Crystal & Symmetry & Method & Hole mass (along c) [m_e] \\
\hline
B2 S4 Sr1 & Cccm, No. 66 & ML-DFT-r2SCAN & 1.4 \\